Calculated results with some random noise added

approximate HSE06 hybrid DFT predicts that the complex formed by an Y substitutional on Ge and a P substitutional on Ge (Y_Ge–P_Ge) in quartz-type GeO2 has a transition level ε(1+/0) measured from the VBM of 1.3 eV. approximate HSE06 hybrid DFT gives Sc on Si's site next to vanadium (V, which isn't a vacancy) on Si's site in 4H-SiC (P63mc) a transition level ε(0/1−) measured from the VBM of 1.85 eV. approximate HSE06 hybrid DFT gives the complex formed by the La vacancy and a Mg substitutional on Al (V_La–Mg_Al) in rhombohedral perovskite AlLaO3 a complex binding energy (energy released on pairing) for Mg_Al′ + V_La′′′ ⇌ (Mg_Al-V_La)′′′′ of -0.05 eV. approximate HSE06 hybrid DFT predicts that interstitial N (N_i) in monoclinic HfO2 (P2_1/c) (remark: N_i can rearrange into a lower defect) has a transition level ε(1+/0) measured from the VBM of 2.72 eV.